Properties predicted by machine learning for known or invented materials

## Sn<sub>2</sub>CaSe<sub>4</sub>F<sub>2</sub> (C2/m, monoclinic)
ML-r²SCAN results
bulk modulus K: 26.4 GPa

## In<sub>4</sub>Li<sub>3</sub>O<sub>8</sub> (R-3m, rhombohedral)
ML-r²SCAN+U results
bulk modulus K: 96 GPa

## In<sub>2</sub>AlTb<sub>2</sub> (Immm, orthorhombic)
ML-r²SCAN results
bulk modulus K: 67 GPa

## Al<sub>2</sub>MgGeAs<sub>4</sub> (Cm, monoclinic)
ML-r²SCAN results
bulk modulus K: 66 GPa